Rough figures, taken from calculations and perturbed at random.

Checked the approximate DFT-r2SCAN partition energy (inside Ge less inside Si) for Ga incorporated on Ge or Si sites at the boundary between the Ge layer and the underlying Si(110) (impurity sheet density 1.59×10¹⁴ cm⁻²) and got -0.64 eV.
The approximate DFT-r2SCAN partition energy (inside In0.5Al0.5As less inside InP) for Mg_Al or Mg_In at the In₀.₅Al₀.₅As/InP(001) interface (impurity sheet density 1.43×10¹⁴ cm⁻²) is about -0.11 eV.
Question: For the hydrogen interstitial defect at the interface formed by GaP on the (001) face of silicon (impurity sheet density 1.69×10¹⁴ cm⁻²), what is the partition energy (inside GaP less inside Si) in approximate DFT-r2SCAN? Answer: 0.42 eV.
This section concerns the chlorine interstitial defect at the interface formed by Si₀.₅Ge₀.₅ on the (111) face of silicon (impurity sheet density 1.95×10¹⁴ cm⁻²) (remark: the alloy is an ordered stand-in), whose partition energy (inside Si0.5Ge0.5 less inside Si) in approximate DFT-r2SCAN is -0.3 eV.
